Estimated by a model fitted to DFT

Within surrogate HSE06, the oxygen–fluorine complex (O(C)–F(C)) in 4H-SiC (P6₃mc, hexagonal) is found to have an association energy (energy cost of separating the pair) for n-type limit, E_F = E_c of 1.72 eV.
Within ML-predicted HSE06, the vacancy–nitrogen complex (V(Hf)–N(O)) in ferroelectric orthorhombic HfO₂ (remark: shallow levels aren't counted) is found to have a (3−/−) defect level above the top of the valence band of 2.95 eV.